ML estimates for materials that may not exist:

Crystal & Space group & System & Theory & Remark & Transition level above valence band (0/-1) [eV] \\
\hline
InAlSb2 & R3m & N on Sb's site & ML-r2SCAN+rVV10 with HSE06 band edges & further charges may be stable & 0.92 \\